Within ML-r²SCAN+U shifted to the HSE06 gap, CsCrV2O7 [P212121] is found to have a lowest photon energy with direct absorption coefficient α_dir ≥ 1 μm⁻¹ of 3.47 eV.
Ca2RuSnO6 [C2/m] was studied in ML-r²SCAN shifted to the HSE06 gap, where its lowest photon energy with direct absorption coefficient α_dir ≥ 1 μm⁻¹ equals 2.05 eV.
GaCrTiO5 [Pbam] was studied in ML-r²SCAN+U shifted to the HSE06 gap, where its lowest photon energy with direct absorption coefficient α_dir ≥ 1 μm⁻¹ equals 4.07 eV.
Within ML-r²SCAN shifted to the HSE06 gap, Sr2BiAlO5 [R-3c] is found to have a lowest photon energy with direct absorption coefficient α_dir ≥ 1 μm⁻¹ of 3.72 eV.
Within ML-r²SCAN+rVV10 shifted to the HSE06 gap, C15H18F2O2Mo [P-1] is found to have a lowest photon energy with direct absorption coefficient α_dir ≥ 1 μm⁻¹ of 3.55 eV.
Within ML-r²SCAN shifted to the HSE06 gap+SOC, Bi3ScS6 [R-3] is found to have a lowest photon energy with direct absorption coefficient α_dir ≥ 1 μm⁻¹ of 1.88 eV.
V2NbIrSn2 [Pm] was studied in ML-r²SCAN shifted to the HSE06 gap, where its lowest photon energy with direct absorption coefficient α_dir ≥ 1 μm⁻¹ equals 1.40 eV.
Within ML-r²SCAN shifted to the HSE06 gap, Ba3GeN3H [Cmce] is found to have a lowest photon energy with direct absorption coefficient α_dir ≥ 1 μm⁻¹ of 2.55 eV.
Within ML-r²SCAN+U shifted to the HSE06 gap, Sr3MnV2O8 [P21] is found to have a lowest photon energy with direct absorption coefficient α_dir ≥ 1 μm⁻¹ of 2.04 eV.
Within ML-r²SCAN+rVV10 shifted to the HSE06 gap, AlTl4Ga3W8O32 [P21/m] is found to have a lowest photon energy with direct absorption coefficient α_dir ≥ 1 μm⁻¹ of 4.40 eV.
Within ML-r²SCAN+rVV10 shifted to the HSE06 gap, BaPb3S4 [Cmmm] is found to have a lowest photon energy with direct absorption coefficient α_dir ≥ 1 μm⁻¹ of 1.44 eV.
C12H18O4 [Cc] was studied in ML-r²SCAN+rVV10 shifted to the HSE06 gap, where its lowest photon energy with direct absorption coefficient α_dir ≥ 1 μm⁻¹ equals 4.83 eV.
Pb2Cu2PuSe5 [C2/m] was studied in ML-r²SCAN shifted to the HSE06 gap, where its lowest photon energy with direct absorption coefficient α_dir ≥ 1 μm⁻¹ equals 0.99 eV.
KCa2SbCl8 [P2/m] was studied in ML-r²SCAN+rVV10 shifted to the HSE06 gap, where its lowest photon energy with direct absorption coefficient α_dir ≥ 1 μm⁻¹ equals 4.22 eV.
Within ML-r²SCAN shifted to the HSE06 gap+SOC, K3GdU2O9 [P-3m1] is found to have a lowest photon energy with direct absorption coefficient α_dir ≥ 1 μm⁻¹ of 3.76 eV.
Within ML-r²SCAN shifted to the HSE06 gap, potassium metaarsenate (KAsO3) [Pn-3] is found to have a lowest photon energy with direct absorption coefficient α_dir ≥ 1 μm⁻¹ of 5.17 eV.
K2PF7 [P-1] was studied in ML-r²SCAN shifted to the HSE06 gap, where its lowest photon energy with direct absorption coefficient α_dir ≥ 1 μm⁻¹ equals 9.37 eV.
Within ML-r²SCAN shifted to the HSE06 gap, Ca3LaN3 [P63/mmc] is found to have a lowest photon energy with direct absorption coefficient α_dir ≥ 1 μm⁻¹ of 1.84 eV.
Ca2MnAlS5 [Cmc21] was studied in ML-r²SCAN+rVV10 shifted to the HSE06 gap, where its lowest photon energy with direct absorption coefficient α_dir ≥ 1 μm⁻¹ equals 1.15 eV.
Within ML-r²SCAN+rVV10 shifted to the HSE06 gap, CsRb2BSb2 [C2/c] is found to have a lowest photon energy with direct absorption coefficient α_dir ≥ 1 μm⁻¹ of 2.31 eV.
Within ML-r²SCAN shifted to the HSE06 gap, ordered K0.75Li0.25Sn [Cmcm] is found to have a lowest photon energy with direct absorption coefficient α_dir ≥ 1 μm⁻¹ of 1.26 eV.
Li2PbPuBr8 [P-1] was studied in ML-r²SCAN+rVV10 shifted to the HSE06 gap, where its lowest photon energy with direct absorption coefficient α_dir ≥ 1 μm⁻¹ equals 1.64 eV.
Sr9Ca3Ge8O28 [P-1] was studied in ML-r²SCAN shifted to the HSE06 gap, where its lowest photon energy with direct absorption coefficient α_dir ≥ 1 μm⁻¹ equals 5.64 eV.
Within ML-r²SCAN+rVV10 shifted to the HSE06 gap, Rb2AlSb2 [Pnma] is found to have a lowest photon energy with direct absorption coefficient α_dir ≥ 1 μm⁻¹ of 1.80 eV.
Within ML-r²SCAN+rVV10 shifted to the HSE06 gap, Li2Tl2HfSe4 [C2/m] is found to have a lowest photon energy with direct absorption coefficient α_dir ≥ 1 μm⁻¹ of 1.80 eV.
Within ML-r²SCAN shifted to the HSE06 gap, RbLaTiO4 [P4/nmm] is found to have a lowest photon energy with direct absorption coefficient α_dir ≥ 1 μm⁻¹ of 4.50 eV.
Within ML-r²SCAN+U shifted to the HSE06 gap, Mg2ZnCdNi4F16 [R3m] is found to have a lowest photon energy with direct absorption coefficient α_dir ≥ 1 μm⁻¹ of 6.36 eV.
Within ML-r²SCAN+U shifted to the HSE06 gap, Sr3V2O9 [C2/c] is found to have a lowest photon energy with direct absorption coefficient α_dir ≥ 1 μm⁻¹ of 4.41 eV.
Co2Hf3S8 [C2/m] was studied in ML-r²SCAN shifted to the HSE06 gap, where its lowest photon energy with direct absorption coefficient α_dir ≥ 1 μm⁻¹ equals 1.67 eV.
Rb2CdGeCl6 [Fm-3m] was studied in ML-r²SCAN+U+rVV10 shifted to the HSE06 gap, where its lowest photon energy with direct absorption coefficient α_dir ≥ 1 μm⁻¹ equals 3.57 eV.
Nd2Ti3O8Br2 [Pbcn] was studied in ML-r²SCAN shifted to the HSE06 gap, where its lowest photon energy with direct absorption coefficient α_dir ≥ 1 μm⁻¹ equals 4.07 eV.
Within ML-r²SCAN+U shifted to the HSE06 gap, V6Cr2NiO8F20 [P1] is found to have a lowest photon energy with direct absorption coefficient α_dir ≥ 1 μm⁻¹ of 2.52 eV.